Estimates for ideal, clean interfaces

BaAgSb(10-12)/K2PtCl4(111) stack; surrogate r²SCAN+rVV10; ideal work of separation (W_sep): 0.6 J/m^2
Hf3Si2(110)/Pd(111) stack; surrogate r²SCAN+rVV10; ideal work of separation (W_sep): 5.4 J/m^2
SrRuO3(010)/Os(10-10) stack; surrogate r²SCAN+rVV10; ideal work of separation (W_sep): 4 J/m^2
ZrGeO4(112)/Hf2N2S(0001) stack; surrogate r²SCAN+rVV10; ideal work of separation (W_sep): 2.7 J/m^2
Cu2SnTe3(010)/LaPb3(110) stack; surrogate r²SCAN+rVV10; ideal work of separation (W_sep): 1.1 J/m^2
CaTi2O4(001)/Ag(110) stack; surrogate r²SCAN+rVV10; ideal work of separation (W_sep): 1.5 J/m^2
Cu(100)/MgSe2(100) stack; surrogate r²SCAN+rVV10 (remark: this method failed a lab check: work of separation); ideal work of separation (W_sep): 1.3 J/m^2
TbAs(100)/ScNi2(111) stack; surrogate r²SCAN+rVV10; ideal work of separation (W_sep): 2.4 J/m^2
ScGe2(021)/NbSb2(001) stack; surrogate r²SCAN+rVV10; ideal work of separation (W_sep): 2.3 J/m^2
TaAs(103)/PdCoO2(01-12) stack; surrogate r²SCAN+rVV10; ideal work of separation (W_sep): 1.5 J/m^2
Pnnm FeP2(101) on P-43m Cu3TaSe4(100); surrogate r²SCAN+rVV10; ideal work of separation (W_sep): 1.1 J/m^2
I41md NbP(001) on I41/a SrWO4(001); surrogate r²SCAN+rVV10 (remark: this method failed a lab check: work of separation); ideal work of separation (W_sep): 1.6 J/m^2
ScPt3(111)/Ti2O3(01-12) stack; surrogate r²SCAN+rVV10; ideal work of separation (W_sep): 2.7 J/m^2
NbP(103)/TiIr3(100) stack; surrogate r²SCAN+rVV10; ideal work of separation (W_sep): 4.5 J/m^2
Mo3Te4(10-11)/Ni2Si(100) stack; surrogate r²SCAN+rVV10; ideal work of separation (W_sep): 1.9 J/m^2
Nb3Ge(100)/Nb2C(100) stack; surrogate r²SCAN+rVV10; ideal work of separation (W_sep): 5.2 J/m^2
Pd(110)/GeS(100) stack; surrogate r²SCAN+rVV10 (remark: this method failed a lab check: work of separation); ideal work of separation (W_sep): 2.4 J/m^2
Pm-3m NbO(110) on Fm-3m SnF3(100); surrogate r²SCAN+rVV10 (remark: this method failed a lab check: work of separation); ideal work of separation (W_sep): 2.5 J/m^2
CuPd(110)/Na2O(110) stack; surrogate r²SCAN+rVV10 (remark: this method failed a lab check: a work of adhesion's change between two substrates); separation work: 1.4 J/m^2
CuZn(110)/N-terminated Ta2N(11−21) stack; surrogate r²SCAN+rVV10 (remark: this method has passed no lab check, and failed one on pairs that react); separation work: 2 J/m^2
P63/mmc LaSeF(10-10) on Fm-3m CaSe(100); surrogate r²SCAN+rVV10; ideal work of separation (W_sep): 0.7 J/m^2
Pnma Pt2Ge3(100) on P21/m TaSe3(10-1); surrogate r²SCAN+rVV10; ideal work of separation (W_sep): 1.1 J/m^2
Cu(001)/Re-terminated ReB2(0001) stack; surrogate r²SCAN+rVV10 (remark: this method has passed no lab check, and failed one on pairs that react); separation work: 4.4 J/m^2
Cr3Si(110)/PtIn2(110) stack; surrogate r²SCAN+rVV10; ideal work of separation (W_sep): 3.5 J/m^2